Machine-learning estimates, not calculations

| formula | space group | system | functional | remark | result |
|---|---|---|---|---|---|
| corundum (Al2O3) | - | Ba atom occupying an Al site paired with substitutional C on the Al sublattice | ML-HSE06 | shallow levels aren't counted | energy of the 0/-1 transition above the valence band top 5.16 eV |
| tetragonal SrTiO3 | - | interstitial Cr beside O replacing a Sr atom | estimated HSE06 | shallow levels aren't counted | +4/+3 thermodynamic level (from VBM) 1.33 eV |
| SiGe, ordered as zinc blende (the real alloy is random) | - | complex of a potassium atom occupying a germanium site and an O_i interstitial | ML-predicted HSE06 | shallow levels aren't counted | transition level above valence band (0/-1) 0.5 eV |
| h-BN | - | Li_i interstitial beside a Si_B substitution | estimated HSE06 | shallow levels aren't counted | +2/+1 ionization level above the VBM 2.31 eV |
| wurtzite GaN | - | Zn on Ga's site next to interstitial Mn | ML-HSE06 | shallow levels aren't counted | transition level above valence band (+1/0) 2.23 eV |
| C | Fd-3m | Si on C's site next to interstitial C | ML-predicted HSE06 | shallow levels aren't counted | (0/-1) level measured from the valence band maximum 3.33 eV |
| alpha-SnO | P4/nmm | nearest-neighbor pair of Si replacing a Sn atom and substitutional N on the O sublattice | ML-predicted HSE06 | shallow levels aren't counted | ε(+1/0) referenced to the valence band edge 0.2 eV |
| monoclinic ZrO2 | - | Y on Zr's site next to interstitial O | ML-estimated HSE06 | shallow levels aren't counted | location of ε(-1/-3) above the valence band edge 2.65 eV |
| wurtzite ZnO | - | Si on Zn's site next to interstitial Co | ML-HSE06 | shallow levels aren't counted | (+3/+1) level measured from the valence band maximum 2.35 eV |
| monoclinic HfO2 | P21/c | interstitial N atom directly beside Al substituting for Hf | estimated HSE06 | shallow levels aren't counted | thermodynamic charge transition level (-2/-4) from the valence band 4 eV |
| c-Si | - | interstitial Cu next to interstitial F | estimated HSE06 | shallow levels aren't counted | thermodynamic +2/0 level above the valence band 0.27 eV |
| HfZrO4 | Pc | substitutional Y on the Hf sublattice beside a Hf_O substitution, an ordered alloy | ML-predicted HSE06 | shallow levels aren't counted | 0/-1 level relative to the VBM 3.99 eV |
| alpha-quartz SiO2 | - | P_Si substitutional defect next to S substituting for O | ML-predicted HSE06 | shallow levels aren't counted | +1/-1 ionization level above the VBM 5.55 eV |
| 4H-SiC | - | Si on the C site paired with a Li interstitial | ML-HSE06 | shallow levels aren't counted | position of the +1/-1 level above the VBM 3.02 eV |
| β-Si3N4 | - | Na on Si's site next to Y on Si's site | ML-HSE06 | shallow levels aren't counted | -2/-3 level, VBM-referenced 2.8 eV |
| beta-Ga2O3 | - | complex of the Cl_O substitutional defect and the Li_Ga substitutional defect at nearest-neighbour separation | surrogate HSE06 | shallow levels aren't counted | position of the 0/-1 level above the VBM 1.33 eV |
| wurtzite AlN | P63mc | first-neighbour pair formed by Sn on the Al sublattice and an extra Ni atom between lattice sites | ML-predicted HSE06 | shallow levels aren't counted | thermodynamic +1/-1 level above the valence band 4.29 eV |
| germanium | - | complex of Mg substituting for Ge and a V_Ge vacancy | ML-HSE06 | shallow levels aren't counted | thermodynamic charge transition level (-2/-3) from the valence band 0.62 eV |
| bixbyite In2O3 | - | substitutional C on the In site directly beside substitutional Zr on the In site | surrogate HSE06 | shallow levels aren't counted | (+2/+1) level measured from the valence band maximum 2.59 eV |